Machine-learning estimates, not calculations

surrogate r²SCAN+rVV10 predicts that HfSi(210) on a BeAl₂O₄(101) substrate (remark: this method failed a lab check: work of separation) has an ideal work of separation of 1.51 J m-2.

surrogate r²SCAN+rVV10 predicts that I4/mcm Cr5B3(101) on Pm-3m BaMoO3(110) has an ideal work of separation of 2.97 J m-2.

surrogate r²SCAN+rVV10 gives Fm-3m TiC(100) on Pm-3m KZnF3(100) (remark: this method failed a lab check: work of separation) an ideal work of separation of 1.21 J m-2.

surrogate r²SCAN+rVV10 gives Ni(001) on Hf-ended aluminium diboride-structured HfB₂(0001) (remark: this method has passed no lab check, and failed one on pairs that react) an ideal work of separation of 5.41 J m-2.

surrogate r²SCAN+rVV10 gives Zr₂Se(110) on a SiO₂(001) [P4₁2₁2] substrate (remark: this method failed a lab check: work of separation) an ideal work of separation of 2.74 J m-2.

surrogate r²SCAN+rVV10 predicts that Ta(100) on a Cu₂ZnSiTe₄(001) substrate (remark: this method failed a lab check: work of separation) has an ideal work of separation of 2.17 J m-2.

surrogate r²SCAN+rVV10 predicts that LaS(100) on a ZrN(100) substrate has an ideal work of separation of 1.04 J m-2.

surrogate r²SCAN+rVV10 gives NaI(100) on a cubic PbTiO₃(100) substrate an ideal work of separation of 0.44 J m-2.

surrogate r²SCAN+rVV10 gives ZrIr₃(110) on a CuS₂(110) substrate an ideal work of separation of 3.85 J m-2.

surrogate r²SCAN+rVV10 predicts that ScAl₃(110) on a Ta₂Se(001) substrate has an ideal work of separation of 0.94 J m-2.

surrogate r²SCAN+rVV10 gives Ir₃Si(001) on a Ba₃GeO(010) substrate (remark: this method failed a lab check: work of separation) an ideal work of separation of 1.69 J m-2.

surrogate r²SCAN+rVV10 gives Pm-3m ErMg(100) on Pm-3n Nb3Te(111) an ideal work of separation of 2.91 J m-2.